Neither calculated nor measured, every value below is a machine-learned model's estimate of what the named method would find. Some random noise has been added.

In the ML-estimated HSE06 description of a complex of one vacancy and three Sn on adjoining lattice sites in silicon after capturing a single S interstitial, the trap binding energy (last interstitial only, all species neutral, positive if trapped) is 3.6 eV.
In the ML-estimated HSE06 description of the Mg3BV cluster in Ge, the total neutral-cluster binding energy is 2.8 eV.
The pair stabilization energy (energy saved by combining two neutral defects into a neutral complex) for Nb on the Ge sublattice directly beside substitutional Cr on the Si site in SiGe, according to ML-estimated HSE06, is 2.3 eV.
With the ML-estimated HSE06 functional, the defect binding energy (pair and separate parts all uncharged, positive means bound) for an extra Nb atom between lattice sites and one Sn atom in place of a host Si atom in adjacent positions in the SiGe, ordered as zinc blende (the real alloy is random) lattice works out to about -0.1 eV.
For the pair binding energy of an extra Nb atom between lattice sites paired with one O atom in an interstitial position at nearest-neighbour distance in SiGe (remark: all defects neutral), ML-estimated HSE06 yields 0.6 eV.
Evaluating the trapping energy (energy released when the neutral cluster binds one more neutral interstitial) for the Hf interstitial held at a vacancy whose nearest neighbours include three Be in silicon with ML-estimated HSE06 gives 2.7 eV.
For substitutional Mn next to Ge on a host lattice site in silicon, ML-estimated HSE06 gives the binding energy (energy released when two neutral defects form a neutral pair) as 0.3 eV.
Here the binding energy for Mg at a site normally held by Si with Sc on the Si sublattice as its nearest neighbour in SiGe, ordered as zinc blende (the real alloy is random) (remark: all defects neutral) is given by ML-estimated HSE06 as about 0.19 eV.
With the ML-estimated HSE06 functional, the pairing energy (isolated neutral defects minus neutral pair, positive if bound) for a single vacancy next to interstitial Cr in Si works out to 2.8 eV.
In ML-estimated HSE06, the association energy (energy released on pairing, with all species neutral) associated with the P_Si substitutional defect immediately neighbouring a single Co interstitial in SiGe (F-43m) is 0.9 eV.
Property: trap binding energy (last interstitial only, all species neutral, positive if trapped); system: a single Al interstitial bound to a vacancy whose nearest neighbours include three N in germanium; ML-estimated HSE06 value: 4.31 eV.
The sequential binding energy (energy with which the preformed neutral cluster holds one further neutral interstitial) that ML-estimated HSE06 assigns to an interstitial Al atom trapped by the SV complex in Ge (Fd-3m) is 5.1 eV.
[ML-estimated HSE06] The binding energy (cost of moving the two defects far apart, all species neutral) for N on the Ge sublattice immediately neighbouring Au at an interstitial site in Ge is 2.15 eV.
At the ML-estimated HSE06 level, the pair binding energy (neutral charge states, negative if unbound) for Ru substituting for Ge with the Li interstitial as its nearest neighbour in Ge (Fd-3m) is 1.2 eV.
